Crystal & Space group & Case & Method & Remark & Result \\
\hline
Pb$_{2}$Se$_{5}$ & P1 & point defect Ag$_\text{i}$ & an ML model of the study of a defect (r2SCAN+rVV10, against HSE06's band edges) & further charges may be stable & defect's formation energy in mid-gap, under the growth that favours it 0.45 eV \\
Cu$_{2}$CdSiSe$_{4}$ & I$\bar{4}$2m & point defect Sn$_\text{Si}$, at the defect's most favorable μ limit & ML-r2SCAN+rVV10 with HSE06 band edges & further charges may be stable & formation energy with Fermi level in mid gap 0.56 eV \\
diarsenic trisulfide (As$_{2}$S$_{3}$) & C2/m & point defect S$_\text{As}$, at the defect's most favorable μ limit & ML-r2SCAN+rVV10 with HSE06 band edges & further charges may be stable & formation energy with Fermi level in mid gap 0.82 eV \\
TiSn$_{3}$O$_{5}$ & P4mm & point defect Ti$_\text{i}$, at the defect's most favorable μ limit & ML-r2SCAN with HSE06 band edges & further charges may be stable & formation energy with Fermi level in mid gap 4.03 eV \\